crystal & space group & system & theory & remark & result \\
\hline
amorphous Nb$_{0.59}$Hf$_{0.41}$O$_x$ & - & - & ML-r2SCAN+rVV10 & a learned potential made the glass & Young's modulus 93 GPa \\
Pt$_3$Cd gate electrode on Al$_2$O$_3$ & - & - & ML-r2SCAN & a learned potential made the glass & unrelaxed work of separation 1.1 J/m² \\
In$_2$GeSe$_4$(110) slab & C2/m & from the bulk band edges & ML-HSE06 & - & ionization energy 5.2 eV \\
Na4FePtS6 & C2 & - & ML-HSE06 & - & estimated band gap 0.4 eV \\
NbIr gate electrode on Al$_2$O$_3$ & - & - & ML-r2SCAN & a learned potential made the glass; this method failed a lab check & effective work function 4.1 eV \\
In$_x$Ga$_{1-x}$As (x = 0.1875)/InAs$_{1-x}$P$_x$ (x = 0.8125) heterostructure grown on GaAs(001) & - & - & ML-HSE06 + spin-orbit coupling & this method failed a lab check & electron barrier from the first layer into the second 0.0 eV \\
La$_3$Ru$_2$Pd & P4$_2$22 & - & ML-r2SCAN, from the Fermi surface & - & mean plasma frequency 2.9 eV \\
Mg$_4$Nb$_2$O$_9$ & P$\bar{3}$c1 & dysprosium substituting for magnesium & ML-HSE06 & further charges may be stable; 4f levels left out & transition level above valence band (+1/0) 4.4 eV \\
KSnCl$_3$ & Pna2$_1$ & - & ML-r2SCAN+rVV10 & - & mean electron effective mass 1.1 m_e \\
ordered Mg$_{0.2}$Cd$_{0.8}$S & P3m1 & - & ML-r2SCAN & without LO-TO splitting & highest zone-center phonon frequency 365 cm-1 \\
CuSe$_2$PN$_4$ & Pmn2$_1$ & - & ML-r2SCAN & - & electronic permittivity by r2SCAN 6.7 \\
Y$_{11}$MnGa$_{20}$O$_{48}$ & C2 & - & ML-r2SCAN & - & electronic permittivity by r2SCAN 3.9 \\